Compound, Functional, Remark, Formation energy per atom [eV per atom]
amorphous Si87B13 oxynitride with 53% N, ML-r2SCAN+rVV10, a learned potential made the glass, -1.81
Al₁₄.₃Si₁₃.₁Sr₁₂.₄O₆₀.₂ glass, ML-r2SCAN+rVV10, a learned potential made the glass, -3.22
Al₁₈.₂Hf₁₃.₂Ta₄.₃O₆₄.₃ glass, ML-r2SCAN+rVV10, a learned potential made the glass, -3.39
"C:H glass (81 at.% C and 19 at.% H, 1.898 g/cm3)", ML-r2SCAN+rVV10, a learned potential made the glass, 0.38
"germanium-selenium-sulfur glass (33 at.% Ge, 56 at.% Se and 11 at.% S)", ML-r2SCAN+rVV10, a learned potential made the glass, -0.20
"nickel-germanium-selenium glass (37 at.% Ni, 26 at.% Ge and 37 at.% Se)", ML-r2SCAN+rVV10, a learned potential made the glass, -0.21
amorphous Sb21Te43Se36, ML-r2SCAN+rVV10, a learned potential made the glass, -0.02
amorphous Ta85Hf10La5 oxide, ML-r2SCAN+rVV10, a learned potential made the glass, -3.13
glassy yttrium-iridium (58 at.% Y and 42 at.% Ir), ML-r²SCAN, a learned potential made the glass, -0.65
amorphous La56Zr31Hf13 oxide, ML-r2SCAN+rVV10, a learned potential made the glass, -3.74
Al₁₉.₃Si₈.₉Ti₅.₉Y₃O₆₃ glass, ML-r2SCAN+rVV10, a learned potential made the glass, -3.21
Mg₁₀.₃Nb₉.₂Si₈.₈Al₈.₄O₆₃.₄ glass, ML-r2SCAN+rVV10, a learned potential made the glass, -2.99
amorphous Ti60Zn21Co19 oxide, ML-r2SCAN+rVV10, a learned potential made the glass, -2.80
amorphous Sb22Te49Se29, ML-r2SCAN+rVV10, a learned potential made the glass, -0.01
Si₂₄.₃La₇.₇B₃.₂O₆₄.₉ glass, ML-r2SCAN+rVV10, a learned potential made the glass, -3.12
"germanium-antimony-tellurium glass (12 at.% Ge, 21 at.% Sb and 67 at.% Te)", ML-r2SCAN+rVV10, a learned potential made the glass, 0.04